ML-r2SCAN meta-GGA predicts that Pd$_{12}$Cu$_{6}$Sn in R-3 has a bulk modulus of 171 GPa.

ML-HSE06 with spin-orbit coupling gives Na$_{2}$Zn$_{3}$Se$_{4}$ in R-3m a predicted band gap E$_{g}$ of 2.1 eV.

ML-r2SCAN with HSE06 band edges predicts that C on As's site in AgGa3As2Se2 in P-4m2 (remark: further charges may be stable) has an acceptor ionization energy (0/−) of 0.0 eV.

ML-r2SCAN meta-GGA gives Ba5Tc3O15Br in P63cm a valence-band hole effective mass of 18 m0.

ML-r2SCAN+rVV10 predicts that the (001) surface of Ga3Te2Se2 in C2/m has a WF of 4.9 eV.

ML-r2SCAN meta-GGA gives the (001) face of Hf$_{4}$Ir$_{5}$ in C2/m a γ$_{surf}$ of 2.1 J m⁻².

ML-HSE06 hybrid DFT gives the (310) surface of LiBaBS3 in Pnma (from the bulk band edges) a valence band maximum below the vacuum level of 5.8 eV.

ML-HSE06 hybrid DFT gives stannite SnHgCu₂Te₄ a predicted band gap E$_{g}$ of 0.3 eV.

ML-r2SCAN+rVV10 gives KSn2AsO4·Sn2O in P21/m (remark: without LO-TO splitting) a highest optical phonon frequency at Γ of 682 cm-1.

ML-r2SCAN meta-GGA predicts that the (001) face of La$_{3}$AsN$_{2}$ in Pmmn (from the bulk band edges) has a valence band maximum below the vacuum level of 2.6 eV.

ML-r2SCAN+rVV10 gives Cu$_{3}$Au(111)/rutile-structured RuO$_{2}$(110) (remark: this method failed a lab check) an interfacial cleavage energy of 1.8 J m⁻².

ML-r2SCAN meta-GGA gives the (101) face of Mg$_{2}$TaB$_{5}$ in Cmcm a WF of 4.0 eV.